# ML estimates for materials that may not exist (not calculations)

[ML-r²SCAN] Nb2NiS5 (space group C2/m): shear modulus G = 26.4 GPa
[ML-r²SCAN] triclinic Gd8Lu7CrO24 (space group P-1): predicted E_g = 3.14 eV
[ML-r²SCAN] LiZnAs (space group P4/nmm): conduction-band effective mass = 0.245 m_0
[ML-r2SCAN+rVV10] a-Ti26Ga10Te35Se29 (remark: a learned potential made the glass): density (d) = 4.96 g/cm³
[ML-GGA-PBEsol] tetragonal CaAu2Si2 (space group I4/mmm): shear modulus G = 40.0 GPa
[ML-r²SCAN] tetragonal Fe5Co5IrPd (space group P4/m): shear modulus G = 88 GPa
[ML-PBEsol + spin-orbit coupling] cubic LiZn13 (space group Fm-3c): ρ(300 K) = 15.3 uOhm cm
[ML-r²SCAN] MnRhAl (space group Pnma): predicted E_g = 0.00 eV
[ML-r²SCAN] monoclinic Mn3SbO9 (space group Cc): m_h* = 8.6 m_0
[ML-r2SCAN with HSE06 band edges] CuGa2 on 4H-SiC(000-1) (remark: this method failed a lab check): n-type SBH = 2.20 eV
[ML-r2SCAN+rVV10] bilayer MgCl2 (space group 164) (remark: this method failed a lab check): work of adhesion (W_ad) = 0.168 J m⁻²
[ML-GGA-PBEsol] La2CoGe3 (space group Pnma), (111) surface: specific surface energy = 1.07 J m⁻²
[ML-r²SCAN] orthorhombic Ca2TiO4 (space group Pnma): r2SCAN-BTE orientationally averaged lattice thermal conductivity at 300 K in the isotopically pure limit = 7.2 W/mK
[ML-r²SCAN] a-Si0.41Y0.39Mg0.2O0.689N0.611 (remark: a learned potential made the glass): static relative permittivity ε_r = 13.9
[ML-r2SCAN+rVV10] a-Si67B20C13 (mass density 2.314 g cm⁻³) (remark: a learned potential made the glass): energy of formation = 0.33 eV per atom
[ML-r²SCAN] amorphous Sb77Al23 oxide (remark: a learned potential made the glass): static relative permittivity ε_r = 13.0
[ML-r2SCAN+rVV10] monoclinic Ga2Se5 (space group C2/m): conduction-band effective mass = 0.29 m_0
[ML-r2SCAN+rVV10] amorphous 68.4HfO2·27.6La2O3·3.9Al2O3 (remark: a learned potential made the glass): energy of formation = -3.74 eV per atom
[an ML model of a dielectric-dependent hybrid + spin-orbit coupling] Sr0.5Pb0.5SnO3/Sr0.5Ca0.5HfO3 interface on LaScO3(001) (remark: this method failed a lab check): CBM of Sr0.5Ca0.5HfO3 relative to Sr0.5Pb0.5SnO3 = 2.24 eV
[an ML model of the study of a defect (r2SCAN, against HSE06's band edges)] SrHfO3 (space group Pnma), N on O's site (remark: further charges may be stable): defect formation energy at mid-gap under the most favorable growth conditions = 1.20 eV
[ML-r2SCAN+rVV10] orthorhombic Ca2PbGeSe4 (space group Cmmm): predicted E_g = 1.14 eV
[ML-r2SCAN and r2SCAN+rVV10] monoclinic CaBi2O4 (space group C2/m): high-frequency relative permittivity = 4.86
[ML-r²SCAN] orthorhombic Eu3YGa10Sn2 (space group Cmcm): unscreened plasma frequency = 2.59 eV
[ML-r2SCAN with HSE06 band edges] TiNi2Ga/InGaAs2(001) (remark: this method failed a lab check): n-type SBH = -0.20 eV